Calculated results with some random noise added

monoclinic ordered Hf0.5Zr0.5O2 in Pc, monoclinic, C(O)-V(O) complex, ordered mixed crystal by approximate hybrid DFT (HSE06) (remark: the host may rearrange around C_O–v_O(+8); C_O–v_O(+8) may not be converged; the host may rearrange around C_O–v_O(+6); C_O–v_O(+6) may not be converged) -> (+8/+6) thermodynamic transition level above the valence band edge 2.67 eV
2H-WSe2 in P63/mmc, vacancy of Se next to a vacancy of Se by approximate hybrid DFT (HSE06) (remark: at or just beyond a band edge in HSE06) -> (-1/-2) thermodynamic transition level above the valence band edge 1.4 eV
zinc-blende Si0.5Ge0.5, P(Ge)-V(Ge) complex, ordered mixed crystal by approximate hybrid DFT (HSE06) (remark: P_Ge–v_Ge(0) can rearrange into a lower defect; P_Ge–v_Ge(-1) can rearrange into a lower defect; the host may rearrange around P_Ge–v_Ge(-1); P_Ge–v_Ge can rearrange into a lower defect) -> (0/-1) thermodynamic transition level above the valence band edge 0.36 eV
o-HfO2 in Pca21, orthorhombic, Mg(Hf)-Ti(Hf) complex by approximate hybrid DFT (HSE06) (remark: Mg_Hf–Ti_Hf(-4) may not be converged) -> (-3/-4) thermodynamic transition level above the valence band edge 5.79 eV
baddeleyite (ZrO2), F(O)-Ti(Zr) complex by approximate hybrid DFT (HSE06) -> (+1/0) thermodynamic transition level above the valence band edge 3.32 eV
alpha-Al2O3 in R-3c, C on Al's site next to C on Al's site by approximate hybrid DFT (HSE06) -> (+4/+3) thermodynamic transition level above the valence band edge 0.55 eV
alpha-quartz SiO2, N(O)-S(O) complex by approximate hybrid DFT (HSE06) -> (0/-1) thermodynamic transition level above the valence band edge 3.9 eV
bixbyite In2O3 in Ia-3, cubic, Zr(In)-V(O) complex by approximate hybrid DFT (HSE06) -> (+2/+1) thermodynamic transition level above the valence band edge 2.34 eV
hafnon (HfSiO4), N(O)-V(O) complex by approximate hybrid DFT (HSE06) -> (+2/+1) thermodynamic transition level above the valence band edge 1.61 eV
c-Si, In(Si)-Se(Si) complex by approximate hybrid DFT (HSE06) (remark: at or just beyond a band edge in HSE06) -> (0/-1) thermodynamic transition level above the valence band edge 1.2 eV
wurtzite GaN in P63mc, hexagonal, Fe(Ga)-Ge(Ga) complex by approximate hybrid DFT (HSE06) -> (+1/0) thermodynamic transition level above the valence band edge 2.41 eV
Si2N2O in Cmc21, N on O's site next to a vacancy of O by approximate hybrid DFT (HSE06) -> (+2/+1) thermodynamic transition level above the valence band edge 0.38 eV
β-Si3N4 in P63/m, vacancy of Si next to interstitial O by approximate hybrid DFT (HSE06) (remark: the host may rearrange around v_Si–O_i(-5); v_Si–O_i(-5) may not be converged; the host may rearrange around v_Si–O_i(-6); v_Si–O_i(-6) may not be converged; v_Si–O_i can rearrange into a lower defect) -> (-5/-6) thermodynamic transition level above the valence band edge 3.89 eV